Values estimated by a neural network for real and hypothetical materials (not calculations).

titanium [P6$_{3}$/mmc], dilute Si impurity
functional: ML-r2SCAN
heat of solution from its element: -1.37 eV